These calculated values have been blurred a little, so none is exact

formula, case, method, remark, energy of the +1/0 transition below the conduction band bottom [eV]
sapphire (Al2O3), C at a site normally held by Al in the first coordination shell of one Cl atom in place of a host O atom, approximate HSE06, C_Al–Cl_O can rearrange into a lower defect, 2.75